Ge/Si1−xGex (x = 0.28125) interface, coherently strained to (001)-oriented Si by ML-HSE06+SOC (remark: this method failed a lab check) → valence band offset ΔE_v (positive if lower in Si0.71875Ge0.28125) 0.77 eV
Be4SeS3 in Pmn2_1, orthorhombic, (1 1 0) face, from the bulk band edges by ML-r2SCAN → valence band maximum below the vacuum level 6.47 eV
Os (0001)/tetragonal zirconia-structured ZrO2 (001) by ML-r2SCAN+rVV10 with HSE06 band edges → E_c − E_F at the interface 1.78 eV
amorphous Hf0.6Si0.4O2 on monolayer MoS2 by ML-r2SCAN with hybrid band edges (remark: a learned potential made the glass; this method failed a lab check) → conduction band offset ΔE_c (positive if lower in MoS2) 2.45 eV